Wherever a method is named below, the value is a machine-learned estimate of what it would give, not a calculation or measurement. Some random noise has been added.

Here the total binding energy for a vacancy whose nearest neighbours include one Sb and one Ga in germanium (remark: all defects neutral) is given by surrogate HSE06 as about 2.3 eV.
Modelling rock salt-type LiCl(001) covered first with 2.9 atoms of B per square nanometre and then with Pt(001) (remark: not checked against measurements) with surrogate r2SCAN, one finds that the film-substrate work of separation (including relaxation, with the impurity remaining on the surface where it is more stable) is about 0.1 J/m².
In surrogate HSE06, the defect-pair binding energy associated with bulk 2H-MoS2 with substitutional Si on the Mo site sitting right next to one Ge atom in place of a host Mo atom (remark: all defects neutral) is about 0.6 eV.
The neutral-pair binding energy for the first-neighbour pair formed by La on the C sublattice and interstitial F in C (Fd-3m), according to surrogate HSE06, is about 1.8 eV.
